Output of a DFT surrogate for possibly hypothetical materials:

PdSn/diamond(001) stack
functional: ML-DFT (r2SCAN)
energy per unit interface area: 4.67 J/m²

NiAl/AlN(10-10) stack
functional: ML-DFT (r2SCAN)
energy per unit interface area: 2.25 J/m²

Ta/InGaP2(110) stack
functional: ML-DFT (r2SCAN)
energy per unit interface area: -0.35 J/m²

ScAg/AlGaSb2(110) stack
functional: ML-DFT (r2SCAN)
energy per unit interface area: -0.41 J/m²

ErSi on AlP(001)
functional: ML-DFT (r2SCAN)
energy per unit interface area: 0.04 J/m²

ZrGe/In2AsP(110) stack
functional: ML-DFT (r2SCAN)
energy per unit interface area: 0.42 J/m²

Mg/Ga2AsSb(001) stack
functional: ML-DFT (r2SCAN)
energy per unit interface area: -0.16 J/m²

LaZn4/Si(001) stack, with segregated Y
functional: ML-DFT (r2SCAN)
energy per unit interface area: 0.21 J/m²